Formula, Space group, Method, Refractive index
Ca6YMn(BO3)6, P-1, ML-r2SCAN+U and HSE06, 1.77
CrO₃, R3c, ML-DFT-r2SCAN, 2.02
NH4Co(HTeO2)Cl2, C2/c, ML-DFT-HSE06, 1.82
AgCuF₆, R3̄, ML-DFT-r2SCAN, 2.60
NaAlSi₄O₁₀, P2/c, ML-DFT-HSE06, 1.491
Sn₂SiO₄, P2₁/c, ML-r2SCAN and r2SCAN+rVV10, 2.10
Ag₂InGaS₄, I4̄, ML-DFT-r2SCAN, 2.54
AgAl₃As₂Se₂, P4̄m2, ML-r2SCAN and r2SCAN+rVV10, 2.68